# Properties predicted by machine learning for materials that may not exist (not calculations)

- TiO$_2$(110) (P4$_2$/mnm)/trigonal SiO$_2$(01-11) stack, coincidence cell 2: ML-r2SCAN+rVV10 with HSE06 band edges E$_v$(film) - E$_v$(substrate) 0.81 eV
- Ca$_{0.5}$Pb$_{0.5}$SnO$_3$–LaScO$_3$ heterointerface on NdGaO$_3$(001): an ML model of a dielectric-dependent hybrid + SOC (remark: this method failed a lab check) E$_c$(second layer) - E$_c$(first layer) 1.92 eV
- Ga2GeTe (space group I-42d), Bi on Ge's site, in the growth that favours it most: ML-r2SCAN+rVV10 with HSE06 band edges (remark: further charges may be stable) midgap formation energy 0.90 eV
- Sr5AlInGa4Cu3 (space group R3): ML-PBEsol shear modulus 24.4 GPa
- skutterudite IrAs$_3$, Si substitutional on As (Si$_{As}$): ML-DD-RSH-CAM (remark: further charges may be stable) (0/-) defect level above the top of the valence band 0.00 eV
- In$_{0.5625}$Ga$_{0.4375}$As$_{0.25}$Sb$_{0.75}$–GaSb heterointerface on In$_{0.875}$Ga$_{0.125}$As(001): ML-HSE06 + SOC (remark: this method failed a lab check) E$_v$(first layer) - E$_v$(second layer) 0.00 eV
- Li$_2$YScC$_2$ (space group P-4m2), evaluated at temperature T = 300 K: ML-r2SCAN isotopically pure lattice thermal conductivity 15.0 W/m·K
- Ca(111) on top of M′-fergusonite-structured YTaO$_4$(010): ML-r2SCAN+rVV10 (remark: this method failed a lab check) interfacial cleavage energy 1.02 J/m²
- Cr(110) on top of FeSi-structured RhSi(110): ML-r2SCAN+rVV10 (remark: this method failed a lab check) interfacial cleavage energy 3.83 J/m²
- a-PNdO$_4$ gate dielectric on GaN: ML-r2SCAN with hybrid band edges (remark: a learned potential made the glass; this method failed a lab check; 4f levels left out) electron injection barrier 3.31 eV
- Zn$_3$FeNi$_2$Pt$_{10}$ (space group C2): ML-r2SCAN K$_0$ 223 GPa
- Tl$_4$Co$_2$S$_5$ (space group Pna2$_1$): ML-HSE06+D3 estimated band gap 1.54 eV
- NaLiSn$_2$Br$_3$F$_3$ (space group F-43m): ML-r2SCAN+rVV10 shear modulus 7.7 GPa
- MnPt on amorphous Al2O3: ML-r2SCAN (remark: a learned potential made the glass; this method failed a lab check) effective gate work function φ$_m$,eff 4.84 eV
- Sr$_3$V$_2$O$_7$ (space group I4/mmm): ML-GW (G0W0@HSE06) estimated band gap 2.14 eV
- Al$_2$SnMoO$_8$ (space group I4mm): ML-r2SCAN shear modulus 117 GPa
- Na$_2$Sn$_3$Br$_6$F$_2$ (space group R-3m): ML-HSE06 estimated band gap 2.84 eV
- CaNiGaO(PO$_4$)$_2$ (space group Pnma): ML-r2SCAN+U (remark: without LO-TO splitting) top zone-centre optical mode 1189 cm⁻¹
- ZnSnSb$_2$(110) covered by Ru$_4$Si$_3$(010): ML-r2SCAN+rVV10 (remark: this method failed a lab check) work of separation (WoS) 2.09 J/m²
- Ga2SbTe4Cl7 (space group P21/c): ML-r2SCAN ε$_∞$ (r2SCAN) 4.96
- Fm-3m ZrN(100) on P63mc BeO(10-10): ML-r2SCAN+rVV10 with HSE06 band edges (remark: this method failed a lab check) n-type SBH 3.98 eV
- Mg$_2$Zn$_3$SeS$_4$ (space group I-4m2), Mn substitutional on Mg (Mn$_{Mg}$): ML-r2SCAN with HSE06 band edges (remark: further charges may be stable) (0/-) defect level above the top of the valence band 3.69 eV
- I4/mmm In(101) on R-3c NdAlO3(10-14), fit 3: ML-r2SCAN+rVV10 with HSE06 band edges (remark: this method failed a lab check; 4f levels left out) n-type SBH 1.48 eV
- amorphous AlO$_{0.88}$N$_{0.41}$: ML-r2SCAN (remark: a learned potential made the glass) form. energy -2.44 eV per atom